- sillenite Bi12TiO20, (100) facet, from the bulk band edges: ML-DFT-r2SCAN ionisation energy 5.44 eV
- MnVSe4 in C2/m: ML-vdW-DF-cx E_f -0.56 eV per atom
- ZrS2 monolayer on a Cu(110) electrode: ML-r2SCAN+rVV10 ideal work of separation (unrelaxed) 1.32 J/m²
- Si(110) with a La2O2Se(01-11) overlayer: ML-r2SCAN+rVV10 (remark: this method failed a lab check) work of separation 1.16 J/m²
- Mg3Al2Se6 in R3, No. 146, (01-12) facet: ML-r2SCAN+rVV10 surface formation energy 0.57 J/m²
- SrBiCuSe3 in P21/m, No. 11, Bi/Sr site exchange, charge: 0: ML-r2SCAN+rVV10 formation energy of a close antisite pair 0.62 eV
- Sr4Ge7Te4S9 in Ama2, No. 40: ML-r2SCAN and r2SCAN+rVV10 electronic contribution to the dielectric constant 7.71
- tetragonal ZrO2(100)/rhombohedral MoS2(0001): ML-r2SCAN+rVV10 with HSE06 band edges VBM of the film relative to the substrate -1.21 eV
- amorphous Sb20Te19Se61 (at.%): ML-r2SCAN+rVV10 (remark: a learned potential made the glass) E-modulus 18.2 GPa
- amorphous (Bi2O3)0.52(Nb2O5)0.39(La2O3)0.09: ML-r2SCAN+rVV10 (remark: a learned potential made the glass) E-modulus 58 GPa
- Sr2YIn3O8 in C2/m, No. 12: ML-DFT-HSE06 predicted Eg 3.44 eV
- NaTaO3(010)/CuAu(101) interface: ML-r2SCAN+rVV10 with HSE06 band edges ΦBn 0.88 eV
- La3Mg/a-HfO2: ML-DFT-r2SCAN (remark: a learned potential made the glass; this method failed a lab check) effective workfunction Φ_eff 3.27 eV
- Mn3GeAs in R3: ML-DFT-r2SCAN plasma frequency ωp 1.87 eV
- Sr2MgTeO6 in C2/m, No. 12, N replacing O, in the growth that favours it most: ML-r2SCAN with HSE06 band edges (remark: further charges may be stable) formation energy for EF in the middle of the band gap 3.78 eV
- HgW6O12 in R-3, No. 148, (10-11) facet: ML-DFT-r2SCAN ionisation energy 5.51 eV